Throughout this document, values are a machine-learned model's estimates of what the named functional would produce, not calculations or measurements. Some random noise has been added.

Our ML-r2SCAN+rVV10 estimate of the work of adhesion (energy per area to part the interface into relaxed surfaces, leaving the impurity where the energy is lower) for the Ag(111)/B-type pentoxide-type Ta2O5(100) boundary decorated with 12.2 atoms/nm² of Al (remark: this method failed a lab check: a work of adhesion's change between two substrates) is 0.9 J/m^2.
What does ML-DFT-HSE06 give for the binding energy for neutral defects (positive if bound) of Sr replacing Ti next to N replacing O in rutile titanium(IV) oxide? 1.12 eV.
The value we adopt for the ML-DFT-r2SCAN segregation energy (minimum dopant energy over interface sites minus its energy within the semiconductor) of Lu0.8Nb0.2O1.7 on Ge(001) with an interstitial Na atom at the interface (remark: an idealized interface; a learned potential made the glass) is -2.6 eV.
For the Rh(001)/zircon-type ScPO4(100) interface with 12.3 atoms of Mg per square nanometre (remark: this method failed a lab check: a work of adhesion's change between two substrates), we find the ML-r2SCAN+rVV10 work of separation to be about 1.2 J/m^2.
The binding energy (positive if they attract) (between neutral defects) for Sc on the In site paired with interstitial N in bixbyite indium oxide (Ia-3, no. 206), according to ML-DFT-HSE06, is 0.6 eV.
ML-r2SCAN+rVV10 work of separation (relaxed, with the impurity staying on whichever surface gives the lower energy) for the Mo(110)/HfO2(101) (tetragonal zirconia type) interface with 11.9 Ti atoms per square nanometre (remark: this method failed a lab check: a work of adhesion's change between two substrates): about 2.89 J/m^2.
For reference, the ML-DFT-HSE06 binding energy (neutral defects, isolated defects minus complex) for an As–C defect pair (As(Te)–C(i)) in zinc-blende cadmium(II) telluride (F-43m) is about 1.8 eV.
Modelling a pair made of As at the In position and F at the P position in InP with ML-DFT-HSE06, one finds that the complex binding energy for neutral pair from neutral constituents (energy released on pairing) is 1.53 eV.
Going by ML-DFT-r2SCAN, the segregation energy per dopant atom for the HfSi/Ge(110) interface with substitutional Te (remark: an idealized interface) should be about -2.6 eV.
ML-DFT-r2SCAN relaxed work of separation (cost per unit area of detaching the film, with the impurity on the more favourable face) for the K(110)/Hf-terminated aluminium diboride-type HfB2(0001) interface with a sheet density of 5.4e14 Al atoms per cm² (remark: not checked against measurements): 1.0 J/m^2.
We report the ML-DFT-HSE06 Eb for neutral pair from neutral constituents (positive if bound) for the Vac_Ge–N_Si pair in zinc blende SiGe (F4̄3m, chemically ordered alloy) as about 1.4 eV.
ML-DFT-r2SCAN puts the segregation energy (best interface site versus semiconductor bulk, negative values favour pile-up) for C at an interstitial site at the plane of contact between CoSi2 and Si(111) (remark: an idealized interface) at about -2.3 eV.
Modelling a Hf dopant on a Si site paired with an Y dopant on a Ge site in zincblende SiGe (ordered alloy) with ML-DFT-HSE06, one finds that the E_bind for neutral pair from neutral constituents (isolated defects minus complex) is 2.5 eV.
The relaxed work of separation (cost per unit area of detaching the film, with the impurity on the more favourable face) for a film of TiN(001) on Al-terminated 211 MAX-type V2AlC(0001) with 9.3e14 atoms/cm² of S at the interface (remark: not checked against measurements), according to ML-DFT-r2SCAN, is 0.83 J/m^2.
For the Bi(0001)-on-Fe2P-type Pd2Si(10-11) interface carrying 2.3e14 atoms/cm² of S (remark: this method has passed no lab check, and failed one on pairs that react), we find the ML-r2SCAN+rVV10 film-substrate work of separation (including relaxation, with the impurity remaining on the surface where it is more stable) to be 0.9 J/m^2.
